Estimates, from a fitted model

Each compound, then its ML-estimated compression modulus [GPa]
Mo4.6Mn0.4SiB2 [I4/mcm, tetragonal]: 270
TcO3: 140
Hf0.8Sn0.2O2: 200
RhCo3 [Pnma, orthorhombic]: 200
GeSiSe: 36
CaGe4Co3O12: 190
ZrSe: 120
Ir2OSn4: 140
Cs0.5K1.5CaC2O6: 44
Ga12Fe4O: 100
MnNiO2: 160
Zn3Al3KSe8: 34
Ce0.5Gd0.5O1.875: 180
Bi5NiCe: 58
CdEu2Sb2 [P63/mmc, hexagonal]: 40
PtIn: 140
Al136Na24: 59
LiYCr4O8: 180
TlZrTiC: 140
YbCaSi4As7: 61
SmHF12: 13
Mo6Cu9In2CdO31: 78
Ir2Cd2S7: 90
Mg0.99Sr0.01CO3 [Pnma, orthorhombic]: 110